Surrogate-model predictions

compound & theory & remark & result \\
\hline
interface between In(101) and orthorhombic perovskite-type LaGaO₃(010) & ML-r²SCAN+rVV10 & this method failed a lab check: a work of adhesion's change between two substrates & reversible work per unit area to separate the interface into two free surfaces 1.59 J/m^2 \\
Bi(0001) (R3̄m) on a Ge(110) (Fd3̄m) substrate & ML-r²SCAN+rVV10 & this method failed a lab check: work of separation & work per unit area to separate the interface into two free surfaces 0.67 J/m^2 \\
Pbam Ru5Si3(010) on Cmcm YGe3(001) & ML-r²SCAN+rVV10 & - & work per unit area to separate the interface into two free surfaces 3.05 J/m^2 \\
Pbcn FeAl3Si2(100) on R-3m RbYS2(10-14) & ML-r²SCAN+rVV10 & this method failed a lab check: work of separation & work per unit area to separate the interface into two free surfaces 0.55 J/m^2 \\
Zr₃AlN(021) (Cmcm) on a MgB₂(101̄0) (P6/mmm) substrate & ML-r²SCAN+rVV10 & - & work per unit area to separate the interface into two free surfaces 4.86 J/m^2 \\
interface between Ca(111) and fluorite-type CeO₂(111) & ML-r²SCAN+rVV10 & this method failed a lab check: a work of adhesion's change between two substrates & reversible work per unit area to separate the interface into two free surfaces 2.59 J/m^2 \\
YNiBi(110) (F4̄3m) on a SnO₂(100) (P4₂/mnm) substrate & ML-r²SCAN+rVV10 & - & work per unit area to separate the interface into two free surfaces 1.85 J/m^2 \\
Pm-3m LaPb3(110) on P2/c InTaO4(010) & ML-r²SCAN+rVV10 & this method failed a lab check: work of separation & work per unit area to separate the interface into two free surfaces 1.46 J/m^2 \\
interface between Na(110) and valentinite-type Sb₂O₃(100) & ML-r²SCAN+rVV10 & this method failed a lab check: a work of adhesion's change between two substrates & reversible work per unit area to separate the interface into two free surfaces 0.42 J/m^2 \\
MoS₂(0001) (P6₃/mmc) on a BaTiO₃(112̄0) (R3m) substrate & ML-r²SCAN+rVV10 & - & work per unit area to separate the interface into two free surfaces 0.39 J/m^2 \\
TiAl(110) (P4/mmm) on a WC(101̄0) (P6̄m2) substrate & ML-r²SCAN+rVV10 & - & work per unit area to separate the interface into two free surfaces 5.1 J/m^2 \\
I4/mcm Cr5B3(112) on Cmmm BiTi8O7(010) & ML-r²SCAN+rVV10 & - & work per unit area to separate the interface into two free surfaces 3.02 J/m^2 \\
Ge(111) (Fd3̄m) on a Sb₂Te₂Se(0001) (R3̄m) substrate & ML-r²SCAN+rVV10 & - & work per unit area to separate the interface into two free surfaces 0.72 J/m^2 \\
YAg(111) (Pm3̄m) on a C(111) (Fd3̄m) substrate & ML-r²SCAN+rVV10 & this method failed a lab check: work of separation & work per unit area to separate the interface into two free surfaces 3.61 J/m^2 \\
I4/mmm Mn2Au(001) on P21/c TaON(11-1) & ML-r²SCAN+rVV10 & this method failed a lab check: work of separation & work per unit area to separate the interface into two free surfaces 2.26 J/m^2 \\
Cr(111) (Im3̄m) on a Mo₂C(101) (Pbcn) substrate & ML-r²SCAN+rVV10 & - & work per unit area to separate the interface into two free surfaces 4.63 J/m^2 \\
interface between CuPd(110) and N-ended antiperovskite-type Ti₃AlN(001) & ML-r²SCAN+rVV10 & this method has passed no lab check, and failed one on pairs that react & reversible work per unit area to separate the interface into two free surfaces 3.25 J/m^2 \\
NbRu(101) (P4/mmm) on a La(0001) (P6₃/mmc) substrate & ML-r²SCAN+rVV10 & - & work per unit area to separate the interface into two free surfaces 3.09 J/m^2 \\
NbRu(101) (P4/mmm) on an AuSn(0001) (P6₃/mmc) substrate & ML-r²SCAN+rVV10 & - & work per unit area to separate the interface into two free surfaces 2.81 J/m^2 \\
ThTe(110) (Pm3̄m) on a Sr(0001) (P6₃/mmc) substrate & ML-r²SCAN+rVV10 & - & work per unit area to separate the interface into two free surfaces 1.05 J/m^2 \\
Co₂FeSi(110) (Fm3̄m) on a TbMg(110) (Pm3̄m) substrate & ML-r²SCAN+rVV10 & - & work per unit area to separate the interface into two free surfaces 2.91 J/m^2 \\
HfRu(110) (Pm3̄m) on a Mo₂B(211) (I4/mcm) substrate & ML-r²SCAN+rVV10 & - & work per unit area to separate the interface into two free surfaces 4.6 J/m^2 \\
V₃S(101) (I4̄2m) on a BiVO₄(110) (C2/c) substrate & ML-r²SCAN+rVV10 & this method failed a lab check: work of separation & work per unit area to separate the interface into two free surfaces 2.36 J/m^2 \\
P63mc GaN(11-20) on R-3m Sr3V2O8(01-12) & ML-r²SCAN+rVV10 & - & work per unit area to separate the interface into two free surfaces 1.02 J/m^2 \\